{"compound": "rhombohedral PrNaCs2Br6(02-21) surface", "space_group": "R-3m", "method": "ML-r²SCAN", "surface formation energy [J/m2]": 0.17}
{"compound": "tetragonal ZnHg4As2Br4(100) surface", "space_group": "I-4", "method": "ML-r²SCAN", "surface formation energy [J/m2]": 0.15}
{"compound": "orthorhombic AgKS(110) surface", "space_group": "Cmcm", "method": "ML-r2SCAN+rVV10", "surface formation energy [J/m2]": 0.33}
{"compound": "Sr3Ga4O9", "space_group": "Cmm2", "system": "(221) surface", "method": "ML-r²SCAN", "surface formation energy [J/m2]": 1.14}
{"compound": "YW31", "space_group": "Fm-3m", "system": "(111) surface", "method": "ML-r²SCAN", "surface formation energy [J/m2]": 3.51}
{"compound": "tetragonal ordered FrSr0.75Ca0.25Bi(110) surface", "space_group": "P-42m", "method": "ML-r2SCAN+rVV10", "surface formation energy [J/m2]": 0.37}
{"compound": "Y5Ni2Br2", "space_group": "I4/mcm", "system": "(114) surface", "method": "ML-r2SCAN+rVV10", "surface formation energy [J/m2]": 0.81}
{"compound": "hexagonal Zr2SbN2(10-10) surface", "space_group": "P63/mmc", "method": "ML-r²SCAN", "surface formation energy [J/m2]": 1.09}